La2OS2 [Ibam], at 300 K / ML-r2SCAN+rVV10 / heat-capacity-weighted relative anharmonic linewidth (% of phonon frequency) 2.55